# Predictions of a model fitted to DFT

We ran ML-DFT (r2SCAN) on Zn<sub>2</sub>ZrGeN<sub>4</sub> [No. 8] and found that its lattice contribution to the permittivity ε<sub>latt</sub> is 10.
When CsBiU<sub>2</sub>O<sub>8</sub> [No. 147] is calculated with ML-DFT (r2SCAN), the electron effective mass in the ab plane is 11 m_0.
We ran ML-DFT (r2SCAN) on Li<sub>2</sub>Sm<sub>2</sub>Co<sub>3</sub> [No. 63] and found that its ρ is 6.3 g/cc.
We ran ML-DFT (r2SCAN) on In<sub>3</sub>Au<sub>4</sub>Pt [No. 59] and found that its v<sub>F</sub>,rms is 9 ×10⁵ m/s.
We ran ML-r2SCAN+rVV10 on Y3AsS6 [Cmc21] (at 300 K) and found that its wavenumber below which vibrational modes carry 50% of the heat current is 39 cm⁻¹.
We ran ML-DFT (r2SCAN) on Nb<sub>3</sub>AlN [No. 63] and found that its DOS(E<sub>F</sub>) is 0.47 per eV per atom.
We ran ML-DFT (r2SCAN) on MoAu<sub>3</sub>Ni<sub>4</sub> [No. 139] and found that its bandgap calculated with spin–orbit coupling (SOC) is 0.0 eV.
When CaSc<sub>21</sub>Ti<sub>6</sub>Ru<sub>2</sub> [No. 111] is calculated with ML-DFT (r2SCAN), the formation energy per atom including spin-orbit coupling is 0.0 eV atom⁻¹.
When Ba<sub>7</sub>Sr<sub>7</sub>Br<sub>4</sub>F<sub>24</sub> [No. 174] is calculated with ML-DFT (r2SCAN), the electron effective mass along the c axis is 0.5 m_0.
We ran ML-r2SCAN+rVV10 with HSE06 band edges on MgAl<sub>2</sub>Se<sub>4</sub>(0001) [R-3m] deposited on CuInS<sub>2</sub>(101) [I-42d], lattice match 2 and found that its CBO (MgAl<sub>2</sub>Se<sub>4</sub> − CuInS<sub>2</sub>) is 1.3 eV.
When LaMgCuZn [No. 216] is calculated with ML-DFT (r2SCAN), the −Re(ε)/Im(ε) at a wavelength of 633 nm is 0.5.
When BaSe(100) [Fm-3m] deposited on Ag<sub>2</sub>SiO<sub>3</sub>(010) [P2<sub>1</sub>2<sub>1</sub>2<sub>1</sub>] is calculated with ML-r2SCAN+rVV10 with HSE06 band edges, the CBO (BaSe − Ag<sub>2</sub>SiO<sub>3</sub>) is 1.2 eV.
We ran ML-DFT (r2SCAN) on amorphous W66Ta21Si13 (remark: a learned potential made the glass) and found that its average bond length d<sub>avg</sub> is 2.88 Å.
When Cs6Cd7Sn3Te7Se10 [C2/c] is calculated with ML-r2SCAN+SOC, the spin-splitting coefficient α for conduction electrons is 0.000 eV Å.
When AgAlCr<sub>4</sub>S<sub>8</sub> [No. 216] (absolute temperature 300 K) is calculated with ML-DFT (r2SCAN), the % of heat-carrying phonon scattering from 4ph processes is 7.
When BaHf<sub>8</sub>Zr<sub>6</sub>Ni<sub>6</sub>Bi [No. 8] is calculated with ML-DFT (r2SCAN), the shear wave velocity is 2.1 km s⁻¹.